Sr<sub>2</sub>TlSbS<sub>6</sub> (Fm-3m, no. 225); ML-r2SCAN; Poisson ratio 0.327
CaAl2Si2 (P4/mbm); ML-r2SCAN; Poisson ratio 0.254
In<sub>3</sub>CoNb<sub>4</sub> (Pma2, no. 28); ML-r2SCAN; Poisson ratio 0.310
Mn<sub>5</sub>TiAl<sub>4</sub> (P4/mmm, no. 123); ML-r2SCAN; Poisson ratio 0.210